Calculated results with some random noise added

approximate HSE06 hybrid DFT gives the complex formed by a Si substitutional on Ga and a missing P atom in GaP (remark: Si_Ga–v_P can rearrange into a lower defect; v_P can rearrange into a lower defect) a pair binding energy (positive if bound) for (Si<sub>Ga</sub>–V<sub>P</sub>)<sup>-</sup> from Si<sub>Ga</sub><sup>+</sup> + V<sub>P</sub><sup>2-</sup> of 0.67 eV.
approximate HSE06 hybrid DFT predicts that an oxygen divacancy in cubic In<sub>2</sub>O<sub>3</sub> has a pair binding energy (positive if bound) for (V<sub>O</sub>–V<sub>O</sub>)<sup>2+</sup> from V<sub>O</sub><sup>+</sup> + V<sub>O</sub><sup>+</sup> of 0.65 eV.
approximate HSE06 hybrid DFT gives the complex formed by an In substitutional on Hf and the Cu interstitial in monoclinic HfO<sub>2</sub> (remark: the host may rearrange around In_Hf–Cu_i(-2)) a pair binding energy (positive if bound) for (In<sub>Hf</sub>–Cu<sub>i</sub>)<sup>2-</sup> from In<sub>Hf</sub><sup>-</sup> + Cu<sub>i</sub><sup>-</sup> of 0.74 eV.
approximate HSE06 hybrid DFT gives F on O's site next to N on O's site in ZrSiO4 [I41/amd] (remark: F_O–N_O(+5) may not be converged; the host may rearrange around F_O–N_O(+5); the host may rearrange around N_O(+4)) a pair binding energy (positive if bound) for (F<sub>O</sub>–N<sub>O</sub>)<sup>5+</sup> from F<sub>O</sub><sup>+</sup> + N<sub>O</sub><sup>4+</sup> of -0.72 eV.
approximate HSE06 hybrid DFT predicts that F on O's site next to Hf on Al's site in rhombohedral LaAlO3 [R-3c] has a pair binding energy (positive if bound) for neutral defects of -0.02 eV.
approximate HSE06 hybrid DFT predicts that C on N's site next to Mn on Ga's site in wurtzite GaN [P63mc] has a pair binding energy (positive if bound) for Fermi level in the middle of the gap of 0.39 eV.
approximate HSE06 hybrid DFT gives Ge on Y's site next to Hf on Y's site in cubic Y2O3 [Ia-3] (remark: some electrons of Ge_Y(-2) may be the host's own) a pair binding energy (positive if bound) for (Ge<sub>Y</sub>–Hf<sub>Y</sub>)<sup>-</sup> from Ge<sub>Y</sub><sup>2-</sup> + Hf<sub>Y</sub><sup>+</sup> of 1.28 eV.
approximate HSE06 hybrid DFT predicts that the complex formed by a Li substitutional on Zn and a Mg substitutional on Zn in ZnGaInO<sub>4</sub> [No. 10] (modeled as an ordered alloy) has a pair binding energy (positive if bound) for (Li<sub>Zn</sub>–Mg<sub>Zn</sub>)<sup>-</sup> from Li<sub>Zn</sub><sup>-</sup> + Mg<sub>Zn</sub><sup>0</sup> of -0.34 eV.
approximate HSE06 hybrid DFT predicts that Si on La's site next to interstitial O in hexagonal La2O3 [P-3m1] (remark: the host may rearrange around Si_La–O_i(-3)) has a pair binding energy (positive if bound) for Fermi level at the conduction band minimum of 0.45 eV.
approximate HSE06 hybrid DFT gives the complex formed by a Hf substitutional on Al and a missing O atom in alpha-Al<sub>2</sub>O<sub>3</sub> [No. 167] a pair binding energy (positive if bound) for (Hf<sub>Al</sub>–V<sub>O</sub>)<sup>0</sup> from Hf<sub>Al</sub><sup>0</sup> + V<sub>O</sub><sup>0</sup> of 2.46 eV.
approximate HSE06 hybrid DFT predicts that the complex formed by a Si substitutional on Sc and a missing O atom in cubic Sc<sub>2</sub>O<sub>3</sub> [No. 206] has a pair binding energy (positive if bound) for (Si<sub>Sc</sub>–V<sub>O</sub>)<sup>+</sup> from Si<sub>Sc</sub><sup>+</sup> + V<sub>O</sub><sup>0</sup> of 0.67 eV.
approximate HSE06 hybrid DFT gives the complex formed by a Se substitutional on As and a missing Ga atom in GaAs (remark: v_Ga can rearrange into a lower defect) a pair binding energy (positive if bound) for (Se<sub>As</sub>–V<sub>Ga</sub>)<sup>0</sup> from Se<sub>As</sub><sup>+</sup> + V<sub>Ga</sub><sup>-</sup> of 0.42 eV.
approximate HSE06 hybrid DFT predicts that the complex formed by a Ga substitutional on Hf and a missing O atom in ordered Hf<sub>0.5</sub>Zr<sub>0.5</sub>O<sub>2</sub> [No. 7] (modeled as an ordered alloy) has a pair binding energy (positive if bound) for neutral defects of 3.74 eV.
approximate HSE06 hybrid DFT gives a beryllium–oxygen divacancy in wurtzite BeO [No. 186] a pair binding energy (positive if bound) for (V<sub>Be</sub>–V<sub>O</sub>)<sup>0</sup> from V<sub>Be</sub><sup>2-</sup> + V<sub>O</sub><sup>2+</sup> of 3.39 eV.
approximate HSE06 hybrid DFT predicts that the complex formed by a Ca substitutional on Zr and the H interstitial in m-ZrO<sub>2</sub> (remark: the host may rearrange around Ca_Zr(0)) has a pair binding energy (positive if bound) for neutral defects of 4.11 eV.
approximate HSE06 hybrid DFT predicts that a vacancy of Ca next to interstitial H in CaF2 [Fm-3m] has a pair binding energy (positive if bound) for (V<sub>Ca</sub>–H<sub>i</sub>)<sup>-</sup> from V<sub>Ca</sub><sup>2-</sup> + H<sub>i</sub><sup>+</sup> of 2.15 eV.